# Neural-network predictions for known or invented materials

When Rh(001) on top of CaZrO<sub>3</sub>(001) is calculated with ML-r2SCAN+rVV10 (remark: this method failed a lab check), the work of separation is 1.74 J/m2.